| compound | space group | theory | DOS at E_F [per eV per atom] |
|---|---|---|---|
| Cu2PGaSe4 | I-42m | ML-r2SCAN | 0.105 |